amorphous As<sub>33</sub>La<sub>43</sub>Se<sub>24</sub> / ML-r2SCAN+rVV10 (remark: a learned potential made the glass) / mass density 5.88 g cm⁻³
Na<sub>2</sub>TeI<sub>6</sub> (#162) / ML-DFT (r2SCAN) / r2SCAN electronic dielectric constant 5.32
CoAl(110)/KMgF<sub>3</sub>(110) / ML-r2SCAN+rVV10 (remark: this method failed a lab check) / interfacial cleavage energy 0.59 J m-2
amorphous W<sub>18</sub>Ge<sub>18</sub>Ti<sub>64</sub> / ML-r2SCAN with HSE06's shift (remark: a learned potential made the glass; this method failed a lab check) / estimated Tauc-plot optical bandgap 2.90 eV